Machine-learning estimates, not calculations

formula, space group, case, method, remark, result
wurtzite AlN, -, Al on N's site next to Zr on Al's site, ML-predicted HSE06, -, complex binding energy with E_F at the conduction band's bottom 1.09 eV
β-Ga2O3, -, nearest-neighbor pair of an Y_Ga substitution and S on the O site, ML-predicted HSE06, -, binding energy for S_O(+4) + Y_Ga(0) → S_O–Y_Ga(+4) 0.05 eV
SrTiO3, I4/mcm, "interstitially diffusing N, q = -3, tetragonal", ML-predicted HSE06, -, activation energy for migration 1.62 eV
rock-salt MgO, -, N_i interstitial beside Se replacing an O atom, ML-predicted HSE06, -, charge-conserving binding energy for Se_O(+1) + N_i(+2) → Se_O–N_i(+3) 0.62 eV
BN, F-43m, "Pd interstitial, q = +2, zinc-blende", ML-r2SCAN, -, migration barrier 2.01 eV
wurtzite BeO, -, interstitial N as a nearest neighbour of the B-on-Be substitution, estimated HSE06, -, stabilization energy of the pair in B_Be(+1) + N_i(+2) → B_Be–N_i(+3) -0.9 eV
"crystalline InGaZnO4, with Ga and Zn ordered in rows", -, Mg at a site normally held by Ga in the first coordination shell of one Ca atom in place of a host Ga atom, ML-HSE06, shallow levels aren't counted, transition level above valence band (0/-1) 0.64 eV
α-quartz SiO2, -, Cd substituting for Si paired with Sr at a Si site, ML-HSE06, shallow levels aren't counted, (0/-1) level measured from the valence band maximum 2.7 eV